RaNd2CdS5 (space group I4/mcm) by ML-r2SCAN shifted to the HSE06 gap -> refractive index at 589 nm (along c) 2.65
AuIrTe2 (space group R-3m) by ML-r2SCAN+rVV10 shifted to the HSE06 gap -> refractive index at 589 nm (along c) 4.57